Machine-learning estimates, not calculations

With ML-predicted r²SCAN+rVV10, we obtain for HoTl(100) (Pm-3m) covered by ditantalum silicide (211) (I4/mcm) a work of separation of 3.2 J/m².
Calculations on a platinum(111) coating on TaN-ended ditantalum nitride (10−11) with ML-predicted r²SCAN+rVV10 (remark: this method has passed no lab check, and failed one on pairs that react) yield a work of separation of 3.9 J/m².
With ML-predicted r²SCAN+rVV10, we obtain for HfMo2(110) (Fd-3m) covered by Pd3S(001) (Cmcm) a work of separation of 4.7 J/m².
Calculations on Ca2Ga2O5(010) (Ima2) covered by dicalcium aluminate (010) (Ima2) with ML-predicted r²SCAN+rVV10 yield a work of separation of 3.3 J/m².
With ML-predicted r²SCAN+rVV10, we obtain for magnesium germanide (110) (Fm-3m) covered by terbium monotelluride (100) (Fm-3m) (remark: this method failed a lab check: work of separation) a work of separation of 0.9 J/m².
With ML-predicted r²SCAN+rVV10, we obtain for terbium(0001) (P6_3/mmc) covered by V3B4(001) (Immm) a work of separation of 3.6 J/m².
Calculations on silver metasilicate (010) (P2_12_12_1) covered by CsS(010) (Immm) with ML-predicted r²SCAN+rVV10 yield a work of separation of 1 J/m².
With ML-predicted r²SCAN+rVV10, we obtain for a tungsten(110) coating on YLF(112) (remark: this method failed a lab check: a work of adhesion's change between two substrates) a work of separation of 0.6 J/m².
Calculations on ScPd3(110) (Pm-3m) covered by zirconium monogermanide (001) (Pnma) with ML-predicted r²SCAN+rVV10 yield a work of separation of 2.9 J/m².
With ML-predicted r²SCAN+rVV10, we obtain for SiC2N4(111) (Pn-3m) covered by platinum tetrafluoride (010) (Fdd2) a work of separation of 1 J/m².
With ML-predicted r²SCAN+rVV10, we obtain for NbPd3(112) (I4/mmm) covered by PrMg(110) (Pm-3m) a work of separation of 3 J/m².
With ML-predicted r²SCAN+rVV10, we obtain for Fm-3m CaO(100) on R-3c LaAlO3(01-12) a work of separation of 0.8 J/m².